These calculated values have been blurred a little, so none is exact.

The approximate hybrid DFT (HSE06) result for the association energy for neutral pair from neutral constituents (isolated defects minus complex) of Cl on O's site next to N on O's site in β-Ga2O3 (C2/m) is 2.4 eV.
Within the approximate hybrid DFT (HSE06) approximation, the association energy for neutral pair from neutral constituents (isolated defects minus complex) for the sulfur-aluminum pair (S_O–Al_Hf) in m-hafnium(IV) oxide (remark: a level of Al_Hf–S_O may be missing) takes the value 2.71 eV.
We consider the hydrogen-hydrogen pair (H_i–H_i) in zinc telluride (ZnTe) (F-43m, #216), for which the approximate hybrid DFT (HSE06) association energy for neutral pair from neutral constituents (isolated defects minus complex) is about 3.80 eV.
This section concerns B on Si's site next to vanadium (V, which isn't a vacancy) on Si's site in 4H-SiC (P63mc), whose association energy for neutral pair from neutral constituents (isolated defects minus complex) in approximate hybrid DFT (HSE06) is 1.63 eV.
In this work, the association energy for neutral pair from neutral constituents (isolated defects minus complex) for the scandium-germanium pair (Sc_Zr–Ge_Zr) in m-zirconium(IV) oxide at the approximate hybrid DFT (HSE06) level is about 0.58 eV.
